crystal & symmetry & system & method & impurity solution energy relative to its pure element [eV] \\
\hline
P & Cmce, No. 64 & dilute-limit Si incorporation & ML-r²SCAN+rVV10 & 0.72 \\